| formula | symmetry | case | method | result |
|---|---|---|---|---|
| Sn3Nb2O8 | P-1 | - | ML-r2SCAN shifted to the HSE06 gap | predicted absorption onset relative to the band gap 0.296 eV |
| Co3 O10 P1 S1 | Pmn21 | at a temperature of 300 K | ML-r2SCAN+U+rVV10 | anharmonic linewidth/frequency (heat-capacity-weighted, %) 2.62 |
| Ag1 In2 P1 S2 | I-4m2 | - | ML-HSEsol | predicted lowest direct bandgap 1.22 eV |
| MgIn4Sn3 | Immm | - | ML-r2SCAN meta-GGA | plasmonic quality factor −ε1/ε2 at 633 nm 1.57 |